Neural-network predictions:

## CaHf3Ta12In2Ga6 (space group P4/mmm)
ML-r2SCAN meta-GGA results
ρ_0λ product: 16 ×10⁻¹⁶ Ω m²

## AgCa4Cu7Ga6Pd4 (space group P-6m2, No. 187)
ML-r2SCAN meta-GGA results
ρ_0λ product: 13 ×10⁻¹⁶ Ω m²

## Ir5Au6In (space group P2/m)
ML-r2SCAN meta-GGA results
ρ_0λ product: 12 ×10⁻¹⁶ Ω m²

## La5Ni12Se8Zn5 (space group I4/mmm, No. 139)
ML-r2SCAN meta-GGA results
ρ_0λ product: 34 ×10⁻¹⁶ Ω m²

## Cu2PtY2 (space group I4/mmm, No. 139)
ML-r2SCAN meta-GGA results
ρ_0λ product: 14 ×10⁻¹⁶ Ω m²

## ScZr5Ga3 (space group P63/mcm)
ML-r2SCAN meta-GGA results
ρ_0λ product: 17 ×10⁻¹⁶ Ω m²

## IrNi3Sn4 (space group Pm, No. 6)
ML-r2SCAN meta-GGA results
ρ_0λ product: 15 ×10⁻¹⁶ Ω m²

## Ba2In10La4Zn3 (space group I4/mmm, No. 139)
ML-r2SCAN meta-GGA results
ρ_0λ product: 34 ×10⁻¹⁶ Ω m²

## BiCa3 (space group I4/mmm, No. 139)
ML-r2SCAN meta-GGA results
ρ_0λ product: 54 ×10⁻¹⁶ Ω m²

## CrRh5TaW2 (space group P21, No. 4)
ML-r2SCAN meta-GGA results
ρ_0λ product: 18 ×10⁻¹⁶ Ω m²

## Cd3Rh2Ru3 (space group Pmmm, No. 47)
ML-r2SCAN meta-GGA results
ρ_0λ product: 12 ×10⁻¹⁶ Ω m²

## Al3Ca4Mg (space group P4/mmm, No. 123)
ML-r2SCAN meta-GGA results
ρ_0λ product: 16 ×10⁻¹⁶ Ω m²

## BaInSi (space group P4/nmm, No. 129)
ML-r2SCAN meta-GGA results
ρ_0λ product: 25 ×10⁻¹⁶ Ω m²

## TaRh6Tl5 (space group Cmmm)
ML-r2SCAN meta-GGA results
ρ_0λ product: 23 ×10⁻¹⁶ Ω m²

## GaPdY (space group P-62m, No. 189)
ML-r2SCAN meta-GGA results
ρ_0λ product: 14 ×10⁻¹⁶ Ω m²

## Zr2Ga3C4 (space group P63/mmc)
ML-r2SCAN meta-GGA results
ρ_0λ product: 30 ×10⁻¹⁶ Ω m²

## La2MgSc (space group Imm2, No. 44)
ML-r2SCAN meta-GGA results
ρ_0λ product: 19 ×10⁻¹⁶ Ω m²

## BaCu2Hf (space group Cmmm, No. 65)
ML-r2SCAN meta-GGA results
ρ_0λ product: 17 ×10⁻¹⁶ Ω m²

## AuPd5 (space group C2/m, No. 12)
ML-r2SCAN meta-GGA results
ρ_0λ product: 8 ×10⁻¹⁶ Ω m²

## Al2In3IrY3 (space group P-62m, No. 189)
ML-r2SCAN meta-GGA results
ρ_0λ product: 28 ×10⁻¹⁶ Ω m²

## AuLaNi (space group C2/m, No. 12)
ML-r2SCAN meta-GGA results
ρ_0λ product: 17 ×10⁻¹⁶ Ω m²

## Al9Sr2V3 (space group C2/c, No. 15)
ML-r2SCAN meta-GGA results
ρ_0λ product: 47 ×10⁻¹⁶ Ω m²

## CaIn15Sn4 (space group P4/mmm, No. 123)
ML-r2SCAN meta-GGA results
ρ_0λ product: 13 ×10⁻¹⁶ Ω m²

## HfMg2N6W3 (space group C2/m, No. 12)
ML-r2SCAN meta-GGA results
ρ_0λ product: 56 ×10⁻¹⁶ Ω m²

## B4Ru10SnTa5 (space group P4/m, No. 83)
ML-r2SCAN meta-GGA results
ρ_0λ product: 32 ×10⁻¹⁶ Ω m²

## Bi5TiY3 (space group P63/mcm, No. 193)
ML-r²SCAN+rVV10 results
ρ_0λ product: 31 ×10⁻¹⁶ Ω m²

## Al6GeHfInRu4 (space group Cmcm, No. 63)
ML-r2SCAN meta-GGA results
ρ_0λ product: 28 ×10⁻¹⁶ Ω m²

## ScPd6In4 (space group P-6m2)
ML-r2SCAN meta-GGA results
ρ_0λ product: 16 ×10⁻¹⁶ Ω m²

## CaGa2Zn (space group Cmcm, No. 63)
ML-r2SCAN meta-GGA results
ρ_0λ product: 17 ×10⁻¹⁶ Ω m²

## Au4AgSb3 (space group Pm-3m)
ML-r2SCAN meta-GGA results
ρ_0λ product: 8 ×10⁻¹⁶ Ω m²

## LaSb3 (space group P63/mmc, No. 194)
ML-r2SCAN meta-GGA results
ρ_0λ product: 22 ×10⁻¹⁶ Ω m²

## Mo2Pd3Pt (space group Pmm2)
ML-r2SCAN meta-GGA results
ρ_0λ product: 9 ×10⁻¹⁶ Ω m²